Surrogate-model predictions

Formula & Method & Remark & Work of separation W$_{sep}$ [J m⁻²] \\
\hline
Pm-3m ThRh3(110) on P63/mmc Zr(0001) & ML-predicted r²SCAN+rVV10 & - & 5.57 \\
film of BN(110) (F-43m) on MgSe$_2$(110) (Pa-3) & ML-predicted r²SCAN+rVV10 & - & 0.73 \\
film of NbRh$_3$(100) (Pm-3m) on HfRu(100) (Pm-3m) & ML-predicted r²SCAN+rVV10 & - & 5.47 \\
Zn(0001)/KMgF$_3$(110) interface & ML-predicted r²SCAN+rVV10 & this method failed a lab check: a work of adhesion's change between two substrates & 0.36 \\
film of Sr$_3$As$_4$(110) (Fdd2) on PtP$_2$(100) (Pa-3) & ML-predicted r²SCAN+rVV10 & - & 1.28 \\
film of Pd$_2$Si(11-21) (P-62m) on PrHg(111) (Pm-3m) & ML-predicted r²SCAN+rVV10 & - & 2.47 \\
film of Co(111) (Fm-3m) on PbS(100) (Fm-3m) & ML-predicted r²SCAN+rVV10 & this method failed a lab check: work of separation & 1.86 \\
film of Ni(100) (Fm-3m) on ZrO$_2$(111) (Fm-3m) & ML-predicted r²SCAN+rVV10 & this method failed a lab check: work of separation & 1.67 \\